## glassy Si-Ti-O (cation ratio Si:Ti = 89:11)
ML-r2SCAN results
remark: a learned potential made the glass
energy of formation per atom: -2.94 eV atom⁻¹

## glassy silicon strontium titanium oxide (Sr/(Si+Sr+Ti) = 0.35, Ti/(Si+Sr+Ti) = 0.15)
ML-r2SCAN results
remark: a learned potential made the glass
energy of formation per atom: -3.13 eV atom⁻¹

## glassy As-Ge-Se-Te (36 at.% Ge, 14 at.% Se and 10 at.% Te, balance As)
ML-r2SCAN+D3 results
remark: a learned potential made the glass
energy of formation per atom: 0.04 eV atom⁻¹

## glassy strontium silicon magnesium oxide (Si/(Sr+Si+Mg) = 0.27, Mg/(Sr+Si+Mg) = 0.1)
ML-r2SCAN results
remark: a learned potential made the glass
energy of formation per atom: -3.12 eV atom⁻¹